Estimated by a model fitted to DFT

When a film of P63/mmc Os (10-10) on Fm-3m TiN (100) is calculated with ML-predicted r²SCAN+rVV10, the interfacial work of separation is 3.1 J/m². We ran ML-predicted r²SCAN+rVV10 on a film of Cmcm VB (111) on Fm-3m Al (111) and found that its interfacial work of separation is 3.2 J/m². We ran ML-predicted r²SCAN+rVV10 on a film of Pm-3m ZrRu (100) on F-43m CdTe (100) (remark: this method failed a lab check: work of separation) and found that its interfacial work of separation is 2.6 J/m². When a film of Pm-3m VIr3 (100) on Pna21 MgGeN2 (010) is calculated with ML-predicted r²SCAN+rVV10 (remark: this method failed a lab check: work of separation), the interfacial work of separation is 4 J/m². We ran ML-predicted r²SCAN+rVV10 on Fm-3m ZrN(100) on Cmcm SrSn(111) and found that its interfacial work of separation is 1 J/m². When a film of I4/mmm In (001) on P42/mnm FeF2 (001) is calculated with ML-predicted r²SCAN+rVV10 (remark: this method failed a lab check: work of separation), the interfacial work of separation is 0.8 J/m². When a film of Pm-3m ScPt3 (100) on F-43m ScAuSn (100) is calculated with ML-predicted r²SCAN+rVV10 (remark: this method failed a lab check: work of separation), the interfacial work of separation is 3.3 J/m². When a film of P63/mmc RhTe (10-10) on P-4m2 AlGaAs2 (112) [zincblende (110)] is calculated with ML-predicted r²SCAN+rVV10 (remark: this method failed a lab check: work of separation), the interfacial work of separation is 1.1 J/m². When a film of Fm-3m Co2MnSi (110) on Fm-3m ThGe (100) is calculated with ML-predicted r²SCAN+rVV10, the interfacial work of separation is 2.8 J/m². We ran ML-predicted r²SCAN+rVV10 on I4/mcm Nb5Si3(110) on P4/mbm Hf3Ge2(100) and found that its interfacial work of separation is 4.1 J/m². When a film of P63/mmc PtSb (10-10) on P4/nmm PbClF (001) is calculated with ML-predicted r²SCAN+rVV10 (remark: this method failed a lab check: work of separation), the interfacial work of separation is 0.3 J/m². We ran ML-predicted r²SCAN+rVV10 on the δ-MoN-structured MoN (10−11)–CoAl (110) interface (remark: this method has passed no lab check, and failed one on pairs that react) and found that its interfacial work of separation is 3.8 J/m². We ran ML-predicted r²SCAN+rVV10 on a film of C2/m TaTe2 (20-1) on I4/mmm Th2N2Te (101) (remark: this method failed a lab check: work of separation) and found that its interfacial work of separation is 0.8 J/m². We ran ML-predicted r²SCAN+rVV10 on a film of Pmmn Cu3Al (021) on Fm-3m ScSb (100) and found that its interfacial work of separation is 1.7 J/m². When CuZn(110) on WSi2(110) (molybdenum disilicide structure) is calculated with ML-predicted r²SCAN+rVV10 (remark: this method has passed no lab check, and failed one on pairs that react), the interfacial work of separation is 2.9 J/m². We ran ML-predicted r²SCAN+rVV10 on a film of P6/mmm LaGa2 (10-12) on P21/c MoO2 (100) and found that its interfacial work of separation is 1.9 J/m². We ran ML-predicted r²SCAN+rVV10 on a film of I4/mmm Bi2O2Te (103) on C2/m Zn2V2O7 (110) and found that its interfacial work of separation is 0.8 J/m². We ran ML-predicted r²SCAN+rVV10 on a film of Pnma TiB (101) on R-3m Ba3Nb2O8 (01-12) (remark: this method failed a lab check: work of separation) and found that its interfacial work of separation is 1.7 J/m². We ran ML-predicted r²SCAN+rVV10 on P4/mmm BaNb7O9(001) on Fm-3m PbS(100) (remark: this method failed a lab check: work of separation) and found that its interfacial work of separation is 1.2 J/m². We ran ML-predicted r²SCAN+rVV10 on a film of Pm-3m Ti3AlN (100) on P63mc KSnAs (10-10) (remark: this method failed a lab check: work of separation) and found that its interfacial work of separation is 1.5 J/m². When Pa-3 PdSb2(100) on P63/mmc Be(10-11) is calculated with ML-predicted r²SCAN+rVV10, the interfacial work of separation is 1.6 J/m². We ran ML-predicted r²SCAN+rVV10 on Cmcm TaB(010) on Pnma FeB(110) and found that its interfacial work of separation is 4.7 J/m². We ran ML-predicted r²SCAN+rVV10 on I4/mmm In(001) on I41md TaAs(001) and found that its interfacial work of separation is 3 J/m². We ran ML-predicted r²SCAN+rVV10 on a film of Pm-3m BaMoO3 (100) on Fd-3m C (100) (remark: this method failed a lab check: work of separation) and found that its interfacial work of separation is 3.7 J/m².